ML estimates (not calculations).

Ba3GaNi2O9 (P63/mmc) was studied in ML-hybrid DFT (HSE06), where its predicted band gap Eg equals 0.94 eV.

Zr2Y2N3 (R-3m) was studied in ML-hybrid DFT (HSE06), where its predicted band gap Eg equals 0.00 eV.

Na2UI6 (P-31c) was studied in ML-hybrid DFT (HSE06), where its predicted band gap Eg equals 2.60 eV.

Within ML-hybrid DFT (HSE06), Ba6Zn2P (P21/c) is found to have a predicted band gap Eg of 0.00 eV.

Within ML-hybrid DFT (HSE06), AlInP2S8 (P222) is found to have a predicted band gap Eg of 3.60 eV.

NbNa2S3 (P-1) was studied in ML-hybrid DFT (HSE06), where its predicted band gap Eg equals 1.31 eV.

Within ML-hybrid DFT (HSE06), PuZnO3 (C2/c) is found to have a predicted band gap Eg of 2.75 eV.

V4RuS8 (P6_3/mmc) was studied in ML-hybrid DFT (HSE06), where its predicted band gap Eg equals 0.28 eV.